Neural-network predictions for materials that may not exist.

When ZnS (001) covered by Mg2La is calculated with ML-r²SCAN, the interface energy E_int is -2.13 J m⁻².
When monolayer WSSe (Se side down) on Hf(0001) is calculated with ML-r²SCAN+rVV10, the W_ad (unrelaxed) is 1.66 J m⁻².
We ran ML-r²SCAN on CaAu4Sn (space group F-43m, No. 216) and found that its unscreened plasma frequency is 2.25 eV.
When a KNbO3/BaxPb1−xHfO3 (x = 0.5) heterostructure, (001) orientation, at the in-plane lattice constant of PbHf0.5Ti0.5O3 is calculated with an ML model of a dielectric-dependent hybrid + spin-orbit coupling (remark: this method failed a lab check), the ΔE_c (Ba0.5Pb0.5HfO3 relative to KNbO3) is 1.71 eV.
When Y3Ga2N(110) surface (space group P4132, No. 213) is calculated with ML-r²SCAN, the NH3 adsorption energy (r2SCAN) is -1.17 eV.
When HfO2-Y2O3-La2O3 glass (21.7 mol% Y2O3 and 18.2 mol% La2O3, balance HfO2) is calculated with ML-r²SCAN (remark: a learned potential made the glass), the total dielectric constant (electronic + ionic) is 20.9.
When Ge22S25Te53 glass is calculated with ML-r²SCAN with HSE06's shift (remark: a learned potential made the glass; this method failed a lab check), the predicted optical gap E_opt from Tauc extrapolation is 0.81 eV.
We ran ML-r²SCAN on amorphous Fe44B47Nb9 (remark: a learned potential made the glass) and found that its per-atom formation energy is -0.09 eV/atom.
We ran ML-r²SCAN on a neutral Re vacancy defect in Gd2ReO5 (space group P4/n, No. 85) (Re-rich conditions) and found that its formation energy E_f is 5.21 eV.
We ran ML-HSE06 on PdV4S8 (space group P63/mmc, No. 194) and found that its formation energy per atom is -0.97 eV/atom.
When a neutral O vacancy in CsAcPdO3 (space group C2/m) (O-rich) is calculated with ML-r²SCAN, the formation energy E_f is 2.79 eV.
We ran ML-r²SCAN on Y2O3-SiO2 glass (40.8 mol% Y2O3, balance SiO2) (remark: a learned potential made the glass) and found that its predicted energy gap including band tails is 4.56 eV.
When Rb3ZrF7 (space group Cm) is calculated with ML-r²SCAN, the CBM effective mass is 0.66 mₑ.
When ZnO (0001) covered by LaH2 is calculated with ML-r²SCAN with HSE06 band edges (remark: this method failed a lab check), the n-SBH is -0.50 eV.
When TiSi2 (021) (Cmcm) deposited on trigonal GeO2 (10-11) is calculated with ML-r²SCAN+rVV10 with HSE06 band edges (remark: this method failed a lab check), the n-SBH is 0.60 eV.
When BaO-TiO2 glass (26 mol% TiO2, balance BaO) is calculated with ML-r²SCAN (remark: a learned potential made the glass), the total dielectric constant (electronic + ionic) is 16.3.
When GaTi4Se8 (space group Fmm2, No. 42) is calculated with ML-r²SCAN, quasi-harmonic to first order, the r2SCAN-calculated average linear thermal expansivity at T = 300 K is 12.2 ppm/°C.
When MgS/Si0.125Ge0.75Sn0.125 on Ge(110) is calculated with ML-HSE06 + spin-orbit coupling (remark: this method failed a lab check), the ΔE_c (Si0.125Ge0.75Sn0.125 relative to MgS) is -0.66 eV.
We ran ML-r²SCAN+rVV10 on BiCu4O4(001) surface (space group P4/mmm, No. 123) and found that its surface energy per unit area is 0.61 J m⁻².
We ran ML-r²SCAN on La3GaN4(210) surface (space group Pmn21, No. 31) and found that its ionization energy is 2.72 eV.
We ran ML-DD-r²SCANH with spin-orbit coupling on Ag3Sc3TiS8 (space group R-3m, No. 166) and found that its predicted VBM–CBM gap is 1.61 eV.
We ran ML-r²SCAN on EuGa3Fe3Co5Ni2 (space group Pmm2, No. 25) and found that its shear modulus is 61 GPa.
We ran ML-r²SCAN, quasi-harmonic to first order on Sr2Mg6V3Ag18Sn2 (space group P4/mmm, No. 123) and found that its r2SCAN-calculated average linear thermal expansivity at T = 300 K is 18.6 ppm/°C.
When ZnO (0001) covered by Hf2Au is calculated with ML-r²SCAN, the interface energy E_int is -4.49 J m⁻².